Properties predicted by machine learning for known or invented materials (not first-principles results).

With ML-HSE06, we obtain for FrCsK$_2$RbReO$_6$ in No. 156 a predicted energy band gap of 3.68 eV.
With ML-r²SCAN+rVV10, we obtain for Ca$_4$Ir$_2$F$_{15}$ in No. 162 an incompressibility of 76 GPa.
With ML-r²SCAN, we obtain for the (0001) LiMgSn$_2$TaC$_2$O$_3$ surface in No. 160 a surface formation energy of 0.54 J/m^2.
Calculations on In0.1875Ga0.8125Sb/In0.1875Ga0.8125As0.4375Sb0.5625 on GaSb(001) with ML-HSE06 + spin-orbit coupling (remark: this method failed a lab check) yield a valence band discontinuity ΔE$_v$ (positive if higher in In$_{0.1875}$Ga$_{0.8125}$Sb) of 0.18 eV.
Calculations on CuPt$_2$S$_3$ in No. 40 with ML-r²SCAN yield an elastic shear modulus of 34.7 GPa.
Calculations on ordered Ba$_{2.5}$Ca$_{2.5}$MnN$_5$ in No. 12 with ML-r²SCAN+rVV10 yield an incompressibility of 65 GPa.
Calculations on a neutral C vacancy in Ti2Ga4C5 in R-3m (C-rich) with ML-r²SCAN yield an energy of formation of -0.72 eV.
With ML-r²SCANh, we obtain for ZnDy$_2$O$_4$ in No. 55 (remark: 4f levels left out) a predicted energy band gap of 4.06 eV.